These calculated values have been blurred a little, so none is exact.

For reference, the approximate r2SCAN (2+/+) double donor level above the valence band for titanium substituting for gallium complexed with hydrogen at an interstitial site (Ti$_{Ga}$–H$_{i}$) in monoclinic Ga$_2$O$_3$ is 2.7 eV.
In the case of titanium substituting for hafnium complexed with the oxygen vacancy (Ti$_{Hf}$–V$_{O}$) in ferroelectric orthorhombic HfO$_2$, the (2+/+) double donor level above the valence band from approximate PBE0 is 3.86 eV.
The approximate HSE06 functional places the (+/0) donor level above the valence band for aluminum substituting for zirconium complexed with yttrium substituting for zirconium (Al$_{Zr}$–Y$_{Zr}$) in monoclinic ordered Hf$_{0.5}$Zr$_{0.5}$O$_2$ (No. 7, chemically ordered alloy) (remark: the host may rearrange around Al_Zr–Y_Zr(+1)) at 0.1 eV.
The predicted (-/3-) transition level above the valence band for nitrogen substituting for phosphorus complexed with the phosphorus vacancy (N$_{P}$–V$_{P}$) in 3C-GaP (remark: N_P–v_P(-3) can rearrange into a lower defect; N_P–v_P can rearrange into a lower defect), using approximate r2SCAN, is about 1.25 eV.
